Rough figures, taken from calculations and perturbed at random

Formula  Space group  System  Theory  +1/0 level below the conduction band minimum [eV]
monoclinic HfO2  P21/c  Si_Hf-Si_Hf pair  approximate HSE06  4.28